Crystal & Space group & Case & Method & Remark & Ionisation energy [eV] \\
\hline
Hf$_3$SbO$_8$($\bar{1}$11) surface & P$\bar{1}$, no. 2 & - & ML-r²SCAN & - & 6.2 \\
MgZnCl4 & I41/a & (001) surface & ML-r²SCAN & - & 8.3 \\
dysprosium orthoarsenate(310) surface & I4$_1$/a, no. 88 & - & ML-r²SCAN+rVV10 & 4f levels left out & 7.3 \\
Ag$_3$ScGeO$_5$(010) surface & Cc, no. 9 & - & ML-r²SCAN & - & 5.7 \\
Ba$_2$As$_2$S$_7$(100) surface & C2/c, no. 15 & - & ML-r²SCAN+U & - & 5.7 \\
V2Mo2O11 & P-1 & (1-10) surface & ML-r²SCAN+U+rVV10 & - & 8.4 \\
NiGaCr$_4$S$_8$(010) surface & P$\bar{1}$, no. 2 & - & ML-r²SCAN+rVV10 & - & 5.5 \\
Ag$_3$SbSe$_4$(230) surface & Pmn2$_1$, no. 31 & - & ML-r²SCAN & - & 5.5 \\
magnesium germanium diphosphide(010) surface & Pca2$_1$, no. 29 & - & ML-r²SCAN & - & 5.5 \\
SrHf$_2$O$_5$(101) surface & Pnma, no. 62 & - & ML-r²SCAN & - & 5.6 \\
AgGeF$_5$(100) surface & C2/c, no. 15 & - & ML-r²SCAN & - & 7.2 \\
Ca$_5$Sn$_2$N$_6$(110) surface & C2/m, no. 12 & - & ML-GGA-PBEsol & - & 3.4 \\
TlTmSe$_2$(11$\bar{2}$3) surface & R$\bar{3}$m, no. 166 & - & ML-r²SCAN+rVV10 & 4f levels left out & 4.8 \\
Rb2LiCrS4 & Fddd & (010) surface & ML-r²SCAN+rVV10 & - & 4.3 \\
Cu$_2$MnWTe$_5$(110) surface & P$\bar{4}$2$_1$m, no. 113 & - & ML-r²SCAN+rVV10 & - & 4.8 \\
Ca$_2$MgSiF$_2$(10$\bar{1}$0) surface & P6$_3$/mmc, no. 194 & - & ML-r²SCAN & - & 2.9 \\
Mg$_3$Mn$_2$O$_5$(001) surface & I4/mmm, no. 139 & - & ML-r²SCAN+U & - & 3.8 \\
Ti3BiTe3PbClO14 & P-1 & (101) surface & ML-r²SCAN & - & 6.3 \\
BaAlTe$_3$(110) surface & P2$_1$/c, no. 14 & - & ML-r²SCAN+rVV10 & - & 4.7 \\
Y$_2$Gd$_4$O$_8$Se(001) surface & P4$_2$/mcm, no. 132 & - & ML-r²SCAN+rVV10 & - & 6.3 \\
YTa$_2$O$_5$N(001) surface & P2$_1$, no. 4 & - & ML-r²SCAN & - & 6.3 \\
CsHS$_4$($\bar{1}$21) surface & P1, no. 1 & - & ML-r²SCAN & - & 4.8 \\
InWO$_4$(20$\bar{1}$) surface & C2/m, no. 12 & - & ML-r²SCAN+U & - & 5.5 \\
MgB$_2$SnN$_4$(102) surface & I$\bar{4}$2m, no. 121 & - & ML-r²SCAN & - & 4.9 \\